Estimates from a network trained on simulations for real and hypothetical materials.

amorphous Ge₄₅S₂₅Se₁₂Sb₉Si₉ | ML-r2SCAN+D3 (remark: a learned potential made the glass) | per-atom formation energy -0.1 eV/atom
Be₄PtRu in Cmmm | ML-DFT (r2SCAN) | estimated energy band gap 0.0 eV
La₃NiCo₂Ag₃ in P-62m | ML-DFT (r2SCAN) | shear modulus of elasticity 24 GPa
BeZnSi₂As₄ in I-4, Ge substituting for As, in the growth environment that most promotes this defect | ML-r2SCAN with HSE06 band edges (remark: further charges may be stable) | ΔH_f (E_F = E_VBM + E_g/2) 0.7 eV
amorphous B–H (75 at.% B and 25 at.% H, 1.964 g/cm3) | ML-r2SCAN+rVV10 (remark: a learned potential made the glass) | energy of formation ΔE_f 0.1 eV/atom
LaI2Cl in P21/m, (100) surface | ML-r2SCAN+rVV10 | IP 6.8 eV
Mg3In4Ga in C2/m | ML-DFT (r2SCAN) | formation energy -0.1 eV/atom
Hf₃N₂ in R3m | ML-hybrid DFT (HSE06) | estimated energy band gap 0.0 eV